Compound	Space group	System	Method	Remark	Result
CdSe/Al0.8125Ga0.1875As0.125Sb0.875 heterojunction (substrate: InAs0.0625P0.9375(001))	-	-	ML-HSE06+SOC	this method failed a lab check	valence-band edge of CdSe above that of Al0.8125Ga0.1875As0.125Sb0.875 -1.25 eV
Ba4YBi3O12	Im-3m	neutral Va_Bi defect, bismuth-rich environment	ML-DFT-r2SCAN	-	E_f 3.72 eV
Co3Ag electrode on ZrO2	-	-	ML-DFT-r2SCAN	a learned potential made the glass	ideal work of separation with unrelaxed surfaces 0.81 J m⁻²
Fe6ZnSn	I41/amd	(110) surface	an ML model of the study of adsorption in HSE06 (starting from r2SCAN's structures)	-	HSE06 ΔE_ads(H) -0.74 eV
Pnnm OsSb2(110) on F-43m CdS(110)	-	-	ML-r2SCAN+rVV10 with HSE06 band edges	-	valence-band edge of OsSb2 above that of CdS 1.05 eV
Ni4B3–ZnTe (001) interface	-	-	ML-DFT-r2SCAN	-	areal energy density of the interface 1.42 J m⁻²
ScTa7O19	P-6c2	-	ML-DFT-r2SCAN	without LO-TO splitting	maximum zone-center phonon frequency (no LO-TO splitting) 968 cm⁻¹
CsTh2Sb3	P-3m1	-	ML-r2SCAN+rVV10	-	m_h* 0.85 m0
Ge0.9N0.1O1.95/GaN stack	-	-	ML-r2SCAN with hybrid band edges	a learned potential made the glass; this method failed a lab check	electron tunneling barrier 0.94 eV
Zr4PtIn3	Pmm2	-	ML-DFT-r2SCAN	-	E_f -0.54 eV atom⁻¹
Co2TiIn	Pmma	(100) surface	ML-DFT-r2SCAN	-	work function φ 4.46 eV
ZrIBr2	Pmmn	interstitial Pt	an ML model of the study of a defect (r2SCAN+rVV10, against HSE06's band edges)	further charges may be stable	defect formation energy at mid-gap under the most favorable growth conditions 1.35 eV
Zr3CdIn4NiRu3	Ima2	-	ML-DFT-r2SCAN	-	plasma frequency 2.18 eV
CaCo3O(PO4)3	C2/c	-	ML-r2SCAN+U	-	estimated band-gap energy 1.25 eV
glassy In2O3-ZnO-MgO (molar ratio 22.7:40.5:36.8)	-	-	ML-r2SCAN+rVV10	a learned potential made the glass	formation energy -1.98 eV atom⁻¹
C14H14N4O2	P-1	-	ML-r2SCAN+rVV10	-	estimated band-gap energy 2.80 eV
Rb3Ce(PO4)2	P1	-	ML-r2SCAN+U	-	estimated band-gap energy 2.10 eV
Cs7(CN)Br6	Cm	-	ML-DFT-HSE06	-	high-frequency dielectric constant ε_∞ 2.53
Ta5Fe5Co24Ir24	I4mm	(100) surface	ML-DFT-r2SCAN	-	work function φ 4.72 eV
NiPt2Sn4	C2/m	-	ML-DFT-r2SCAN	-	plasma frequency 5.38 eV
amorphous Si63B27W10 oxide	-	-	ML-r2SCAN+rVV10	a learned potential made the glass	formation energy -2.77 eV atom⁻¹
ZrO2 (001) (P42/nmc) on SnPSe (001) (Pnna)	-	-	ML-r2SCAN+rVV10	this method failed a lab check	ideal work of separation 0.39 J m⁻²
rubidium(I) oxide	Fm-3m	diffusion of interstitial rubidium, ion charge: 1, path: the easiest	ML-r2SCAN on a learned potential's paths	-	activation energy for migration 0.07 eV
MoHg7P13	P-3	(0001) surface	an ML model of the study of adsorption in HSE06+D4 (starting from r2SCAN's structures)	-	HSE06-D4 adsorption energy of OH 0.69 eV